Values estimated by a neural network for known or invented materials (not calculations).

Compound, Symmetry, Functional, B0 [GPa]
monoclinic CaBi2Sb2O2F14, P2_1, ML-r²SCAN+rVV10, 38.7
tetragonal CuSc5S4, I4/m, ML-r²SCAN, 97
monoclinic Ni3PtO5, Pm, ML-r²SCAN+U, 179
Mn3As2H31C12S6N11, P1, ML-r²SCAN+rVV10, 14.3
tetragonal AgVIr4Ga2, P4/mmm, ML-r²SCAN, 245
orthorhombic YSbSe4, Pbcm, ML-r²SCAN+rVV10, 35.0
Ni2AlGe3, C2221, ML-PBEsol, 136
Y4Ho6Cu5Ni10, Pm-3n, ML-r²SCAN, 95
hexagonal TmNi2Fe3, P6/mmm, ML-r²SCAN, 145
hexagonal In4IrN, P-6m2, ML-r²SCAN, 100
LaCo2Mg3, Cmmm, ML-r²SCAN, 53
tetragonal LaZn2Sn2, I4/mmm, ML-r²SCAN, 65